Neither calculated nor measured, every value below is a machine-learned model's estimate of what the named method would find. Some random noise has been added.

In ML-predicted r2SCAN meta-GGA, the relaxed separation work associated with W(110) bonded to TaN-terminated Ta2N(10-11) with 1/3 ML of Zr in between (remark: not checked against measurements) is 3.2 J/m².
The relaxed adhesion energy (work per area to split the interface, minimized over which surface keeps the impurity) for the Cd(0001)/Ti2N(110) boundary decorated with 11.9 atoms/nm² of H (remark: this method has passed no lab check, and failed one on pairs that react), according to ML-predicted r2SCAN+rVV10, is 1.1 J/m².
Note on an interface holding O at 11.6 atoms per nm² between CuAu(101) and Ti-terminated TiB2(0001) (remark: not checked against measurements): work of separation with ML-predicted r2SCAN meta-GGA is about 0.1 J/m².
Applied to Rh(111) in contact with LiGaO2(010) across an interface containing S at a dose of 7.5e14 cm^-2 (remark: this method failed a lab check: a work of adhesion's change between two substrates), ML-predicted r2SCAN+rVV10 gives the film-substrate work of separation (including relaxation, with the impurity remaining on the surface where it is more stable) as about 0.5 J/m².
As for the Ir(111)/Al-terminated Ti3AlC2(0001) boundary decorated with O impurities at 1.1e15 cm⁻² (remark: not checked against measurements), the relaxed work of adhesion with ML-predicted r2SCAN meta-GGA comes out at about 2.9 J/m².
In ML-predicted r2SCAN meta-GGA, the film-substrate work of separation (including relaxation, with the impurity remaining on the surface where it is more stable) associated with an interface holding S impurities at 1.3e15 cm⁻² between TiN(001) and Zr-terminated ZrB2(0001) (remark: not checked against measurements) is about 0.7 J/m².
If ML-predicted r2SCAN meta-GGA is used for the Mo(110)/TaN-terminated Ta2N(11-21) boundary decorated with 7.8 atoms/nm² of F (remark: not checked against measurements), the resulting relaxed work of adhesion is about 1.0 J/m².
For the relaxed adhesion energy (work per area to split the interface, minimized over which surface keeps the impurity) for the Mg(0001)/Mo2C(111) boundary decorated with 5.1 atoms/nm² of Al (remark: this method has passed no lab check, and failed one on pairs that react), the ML-predicted r2SCAN+rVV10 value is 2.55 J/m².
For Zn(0001) on rutile-structured TiO2(110) with N at 10.5 atoms per nm² trapped beneath the film (remark: this method failed a lab check: a work of adhesion's change between two substrates), the work of adhesion (energy per area to part the interface into relaxed surfaces, leaving the impurity where the energy is lower) at the ML-predicted r2SCAN+rVV10 level of theory is 0.45 J/m².
Property: work of separation after relaxation; system: Ba(110)/Ta2C(01-11) with 1.75 ML of Al between film and substrate (remark: not checked against measurements); ML-predicted r2SCAN meta-GGA value: about 1.8 J/m².
The table lists the ML-predicted r2SCAN meta-GGA film-substrate work of separation (including relaxation, with the impurity remaining on the surface where it is more stable) for an overlayer of Pd(001) on VB(101) with an amount of Cl equivalent to 0.78 ML at the buried interface (remark: not checked against measurements) as about 0.4 J/m².
ML-predicted r2SCAN+rVV10 | a layer of Al(111) on a substrate of HfSi2(101) with a sheet density of 1.1e15 O atoms per cm² sandwiched between them (remark: this method has passed no lab check, and failed one on pairs that react) | interfacial work of separation (both surfaces relaxed, impurity retained by the one that binds it more strongly) | 0.82 J/m²
Turning to a layer of Pb(111) on a substrate of Ti-terminated Ti5Si3(10-11) with S at 12.3 atoms per nm² sandwiched between them (remark: this method has passed no lab check, and failed one on pairs that react), the ML-predicted r2SCAN+rVV10 separation energy per unit area (after relaxation, impurity kept on the side that minimizes the energy) amounts to about 0.9 J/m².
Q: What is the ML-predicted r2SCAN meta-GGA separation energy per unit area (after relaxation, impurity kept on the side that minimizes the energy) for Cu3Au(111) bonded to SrO(001) with 1.2e15 atoms/cm² of Mn in between (remark: not checked against measurements)? A: 1.6 J/m².
When the Mg(0001)/TiN(001) interface after the addition of 4.1 O atoms per square nanometre (remark: this method has passed no lab check, and failed one on pairs that react) is treated with ML-predicted r2SCAN+rVV10, the relaxed separation energy per unit area is 1.5 J/m².
Note that the ML-predicted r2SCAN meta-GGA relaxed separation work for the Pt3Sn(111)-on-quartz-structured SiO2(0001) interface carrying F at an areal density of 8.5 nm^-2 (remark: not checked against measurements) is 0.1 J/m².
This section concerns Cu(111) in contact with tetragonal zirconia-structured ZrO2(101) across an interface containing O at 1.00 monolayer coverage (remark: not checked against measurements), whose separation energy per unit area (after relaxation, impurity kept on the side that minimizes the energy) in ML-predicted r2SCAN meta-GGA is 0.07 J/m².
